At the ML-r2SCAN meta-GGA level, tetragonal NdBi2O4Br (P4/mmm, No. 123) (at 300 kelvin) shows an isotopically pure lattice thermal conductivity of 6 W/(m K). At the ML-r2SCAN+rVV10 level, trigonal AsGeSe3 (P-31m, No. 162) (at 300 kelvin) shows an isotopically pure lattice thermal conductivity of 1.6 W/(m K).